Estimates, from a fitted model

Table. ML-estimated bandgap [electron volts].
PdGeSe₄: 1.19
InSeCl: 2.71
In₂Ag₃S₂ (C2/m): 1.02
Be₂InAgS₄: 2.94
LiNi₀.₉₆Cu₀.₀₄CrF₆: 3.85
Rb₃La(AsS₄)₂: 2.44
Tl₂Pd₃Se₆: 0.88
Cs₃Nb₂PS₁₁: 2.08
Sr₃BiSe₃F₃: 1.44
Ba2LaK5S6: 3.33
Pd₀.₁₅C₆H₅Cl₂.₈₅S: 2.76
AlCoO3: 2.43
ReClO₅: 3.48
Cl₄Sn: 4.64
SmInS2 (Ibam): 1.65
HfS0.3Se1.7: 1.24
Ru₀.₉₅Zr₀.₀₅S₁.₉₆: 1.39
CaTe₀.₅Se₀.₅: 3.76
LiAlS₂: 4.84
ZnSi0.2Ge0.8P2 (I-42d): 1.96
ReNCl: 1.52
Cs₂Cu₃DyS₄: 2.20
Tl₃NbS₄: 2.19
TiRhSb: 1.44